Values estimated by a neural network

monoclinic Ta2O5(110) covered by monoclinic BiO2(100) | ML-r²SCAN+rVV10 with HSE06 band edges | band offset VBM(BiO2) − VBM(Ta2O5): -0.06 eV
tetragonal LuPO4(100) covered by cubic CuBr(100) | ML-r²SCAN+rVV10 with HSE06 band edges | band offset VBM(CuBr) − VBM(LuPO4): 3.63 eV